These calculated values have been blurred a little, so none is exact.

Entry for interstitial As (As_i) diffusion in bixbyite O3Sc2 (q = -1): approximate DFT (r2SCAN) Em (3D) = 1.0 eV.
The predicted energy for Ga-site substitution in the seventh GaAs atomic plane with respect to the main interfacial site for substitutional Be on the Ga or In site at the In0.25Ga0.75As/GaAs(001) heterointerface (1.56×10¹⁴ atoms/cm²), using approximate DFT (r2SCAN), is about 0.02 eV.
In the case of a Σ17(410) grain boundary in Cu with O at interstitial site 1, the per-defect segregation energy from approximate r2SCAN (Ansatz, relaxing) is about -1.2 eV.
Within the approximate hybrid DFT (HSE06) approximation, the E_bind for neutral pair from neutral constituents (> 0 is attractive) for a nearest-neighbor V_Se–N_Se pair in 2H-Se2W takes the value about 0.25 eV.
For the E_bind for neutral pair from neutral constituents (> 0 is attractive) for a nearest-neighbor N_Ge–As_Ge pair in diamond-cubic Ge (Fd-3m), the approximate hybrid DFT (HSE06) value is 1.62 eV.
At the approximate hybrid DFT (HSE06) level, the metastable (+2/+1) CTL below the CBM for a nearest-neighbor Sc_Hf–Al_Zr pair in ordered Hf0.5Zr0.5O2 (Pc, modeled as an ordered alloy) (remark: Al_Zr–Sc_Hf(+2) can rearrange into a lower defect; the host may rearrange around Al_Zr–Sc_Hf(+2); Al_Zr–Sc_Hf can rearrange into a lower defect) is about 5.27 eV.
The value we adopt for the approximate hybrid DFT (HSE06) E_bind for neutral pair from neutral constituents (> 0 is attractive) of a nearest-neighbor V_O–N_O pair in alpha-quartz GeO2 (remark: N_O–v_O(0) has rearranged away from the named sites) is 0.26 eV.
What does approximate DFT (r2SCAN) give for the Em (3D) of interstitial N (N_i) diffusion in 3C-CSi (q = 0, unpaired electrons: 1)? 2.69 eV.
Here the conduction band offset Ec(BaGeF6) − Ec(Na4OI2) for the R-3m BaGeF6(10-10)/I4/mmm Na4OI2(001) heterointerface is given by approximate r2SCAN+rVV10 with HSE06 band edges as -0.46 eV.
Using approximate HSE06 with spin–orbit coupling, we find that the conduction band offset Ec(Si0.8125Ge0.0625Sn0.125) − Ec(Si0.5Ge0.5) for the interface of SiGe (Ge content 50%) with Si0.8125Ge0.0625Sn0.125, pseudomorphic on Ge(001) is about -0.17 eV.
We consider a nearest-neighbor O_i–S_O pair in monoclinic HfO2 (remark: S_O–O_i(+4) has rearranged away from the named sites), for which the approximate PBE0 E_bind for (S_O–O_i) (q = +4) from S_O (q = +4) + O_i (q = 0) (> 0 is attractive) is about 3.61 eV.
For Sc on Al's site next to interstitial N in wurtzite AlN (P63mc), approximate DFT (r2SCAN) gives the E_bind for (Sc_Al–N_i) (q = +1) from Sc_Al (q = 0) + N_i (q = +1) (> 0 is attractive) as about -0.13 eV.
